Calculated results with some random noise added

Calculations on the Mg–Nb complex (MgHf–NbHf) in monoclinic hafnium dioxide [No. 14] with approximate DFT-HSE06 yield a (2-/3-) triple acceptor level above the valence band of 4.74 eV. Calculations on the Hf–N complex (Hf_Al–N_i) in wurtzite aluminium nitride [No. 186] with approximate DFT-HSE06 yield a (+/0) donor level above the valence band of 2.12 eV. With approximate DFT-HSE06, we obtain for the Nb–Sr complex (NbZr–SrZr) in m-zirconium oxide a (2-/3-) triple acceptor level above the valence band of 4.91 eV. With approximate DFT-HSE06, we obtain for N on the O site (NO) in hafnon (hafnium(IV) silicate) (remark: N_O(+5) may not be converged; the host may rearrange around N_O(+5)) a (5+/2+) transition level above the valence band of 0.75 eV. With approximate DFT-HSE06, we obtain for the Ca–N complex (CaGa–NO) in β-gallia [No. 12] (remark: Ca_Ga–N_O(+1) has rearranged away from the named sites; the host may rearrange around Ca_Ga–N_O(+1)) a (+/-) transition level above the valence band of 2.4 eV. Calculations on the Ca–Mg complex (CaAl–MgAl) in α-aluminium oxide with approximate DFT-HSE06 yield a (-/2-) double acceptor level above the valence band of 1.76 eV. Calculations on Se on Si's site next to interstitial O in diamond cubic Si [Fd-3m] with approximate DFT-HSE06 yield a (+/0) donor level above the valence band of 0.65 eV.